Throughout this document, values are a machine-learned model's estimates of what the named functional would produce, not calculations or measurements. Some random noise has been added.

If surrogate r2SCAN is used for an extra Cr atom between lattice sites at the interface that Si(111) forms with V3Ge (relaxed from COD 1538974) (remark: an idealized interface), the resulting bulk-to-interface transfer energy (dopant energy at the best interface site minus that in the semiconductor) is -3.2 eV.
The surrogate r2SCAN interfacial segregation energy for an interstitial Ta atom at the junction of amorphous Al2O3 and Si3Ge(001) (remark: an idealized interface; a learned potential made the glass) is about -2.10 eV.
In surrogate r2SCAN, the segregation energy per dopant atom associated with Te substituting for Si located at the Si(110)/LaSn3 (relaxed from COD 5910073) boundary (remark: an idealized interface) is about -2.4 eV.
If surrogate r2SCAN is used for In substituting for Si at the SiGe(001) face beneath a layer of Y (remark: an idealized interface), the resulting interface segregation energy (lowest-energy interface site minus semiconductor bulk site) is about -1.6 eV.
Surrogate r2SCAN dopant segregation energy (positive if the dopant prefers the semiconductor interior to every interface site) for the Ga_Ge substitutional defect at an interface site in the amorphous Ti0.8Zr0.2O2/Ge(001) stack (remark: an idealized interface; a learned potential made the glass): -0.3 eV.
Result for the O_i defect at the boundary between Si(001) and a film of alpha-FeSi2 (remark: an idealized interface), surrogate r2SCAN level, interfacial dopant segregation energy: -0.69 eV.
Surrogate r2SCAN puts the segregation energy (best interface site versus semiconductor bulk, negative values favour pile-up) for Al occupying one Si site at the Si(001) face beneath a layer of ZrCr2 (remark: an idealized interface) at about -1.1 eV.
Entry for the Pd_i defect at the buried interface of Hf (hcp)-covered Si(110) (remark: an idealized interface): surrogate r2SCAN solute segregation energy (energy with the dopant at its preferred interface site less that with it in the semiconductor) = -1.9 eV.
In the surrogate r2SCAN description of a single Te atom replacing Ge at the interface of Ge(110) with an overlayer of TiSi2 (C54) (remark: an idealized interface), the interfacial segregation energy (energy at the preferred interface site, taking the semiconductor interior as zero) is about -2.29 eV.
Checked the surrogate r2SCAN interface segregation energy (referenced to the dopant inside the semiconductor, negative if the best interface site attracts it) for Ta at an interstitial site where Yb (fcc) meets Si(001) (remark: an idealized interface) and got -0.9 eV.
